Crystal & Theory & Remark & Electron injection barrier [eV] \\
\hline
monolayer WSe2 on NiTe2 & ML-r2SCAN+rVV10 with HSE06 band edges & this method failed a lab check & 1.06 \\
monolayer antimonene on Pt(111) & ML-r2SCAN+rVV10 with HSE06 band edges & this method failed a lab check & 0.98 \\
BiOCl monolayer/RuO₂ (110) interface & ML-r2SCAN+rVV10 with HSE06 band edges & this method failed a lab check & 0.52 \\
monolayer TiS3 on TiN(110) & ML-r2SCAN+rVV10 with HSE06 band edges & this method failed a lab check & 0.16 \\
monolayer MoS2 on TiN(110) & ML-r2SCAN+rVV10 with HSE06 band edges & this method failed a lab check & 0.33 \\
GaSe monolayer/Ta₂Se interface & ML-r2SCAN+rVV10 with HSE06 band edges & this method failed a lab check & 0.50 \\
ZrS₂ monolayer/TaS₂ interface & ML-r2SCAN+rVV10 with HSE06 band edges & this method failed a lab check & 1.03 \\
ZrS₃ monolayer/Cu₃Au (111) interface & ML-r2SCAN+rVV10 with HSE06 band edges & this method failed a lab check & 0.12 \\